Learned estimates of DFT results (not calculations)

Formula; Symmetry; Case; Functional; Remark; Result
CdGeP₂ (cadmium germanium diphosphide); No. 122; -; ML-r²SCAN and r²SCAN+rVV10; -; static dielectric constant 13.0
Cu2ThSe3; Cmcm; -; ML-r2SCAN; without LO-TO splitting; highest zone-center phonon frequency 219 cm⁻¹
Ga₅Al₄; No. 139; Al_Ga–Ga_Al double antisite, charge: 0; ML-r2SCAN; -; energy to exchange two nearby atoms -0.03 eV
GaAs₁₋ₓPₓ (x = 0.5)/Si₁₋ₓGeₓ (x = 0.03125) interface on a (110) InAs₀.₁₈₇₅P₀.₈₁₂₅ substrate; -; -; ML-HSE06 with spin–orbit coupling; this method failed a lab check; electron barrier from the first layer into the second -0.23 eV